# ML estimates for known or invented materials (not first-principles results)

Crystal & Method & Remark & Effective work function [eV] \\
\hline
film of IrW on Al$_2$O$_3$ & ML-r2SCAN & a learned potential made the glass; this method failed a lab check & 4.5 \\
film of Ag$_3$Pt on Al$_2$O$_3$ & ML-r2SCAN & a learned potential made the glass; this method failed a lab check & 4.3 \\
film of Ru$_3$Ca on HfO$_2$ & ML-r2SCAN & a learned potential made the glass; this method failed a lab check & 3.4 \\
film of Zn$_3$Ca on ZrO$_2$ & ML-r2SCAN & a learned potential made the glass; this method failed a lab check & 3.5 \\
film of Sn$_3$Pt on ZrO$_2$ & ML-r2SCAN & a learned potential made the glass; this method failed a lab check & 4.3 \\
film of crystalline Zn$_3$Rh on Al$_2$O$_3$ & ML-r2SCAN & a learned potential made the glass; this method failed a lab check & 4.2 \\
crystalline Hf3TaC4 on amorphous HfO2 with 7 O/nm² between them & ML-r2SCAN & a learned potential made the glass; this method failed a lab check & 3.7 \\
Nb3Be on amorphous Al2O3 & ML-r2SCAN & a learned potential made the glass; this method failed a lab check & 3.9 \\
Ta3Pt on amorphous Al2O3 with 4.5 O/nm² between them & ML-r2SCAN & a learned potential made the glass; this method failed a lab check & 4.2 \\
Ni3W on amorphous Al2O3 & ML-r2SCAN & a learned potential made the glass; this method failed a lab check & 4.3 \\
Ba3Au on amorphous HfSiO4 & ML-r2SCAN & a learned potential made the glass; this method failed a lab check & 3.6 \\
film of Ru$_3$Mn on HfO$_2$, interfacial oxygen 7 nm⁻² & ML-r2SCAN & a learned potential made the glass; this method failed a lab check & 5.2 \\
IrSr on amorphous HfO2 with 2 O/nm² between them & ML-r2SCAN & a learned potential made the glass; this method failed a lab check & 3.4 \\
film of Al$_3$Rh on Al$_2$O$_3$ & ML-r2SCAN & a learned potential made the glass; this method failed a lab check & 3.7 \\
crystalline MoWC2 on amorphous Al2O3 & ML-r2SCAN & a learned potential made the glass; this method failed a lab check & 4.2 \\
film of Ti$_3$Cu on SiO$_2$ & ML-r2SCAN & a learned potential made the glass; this method failed a lab check & 3.8 \\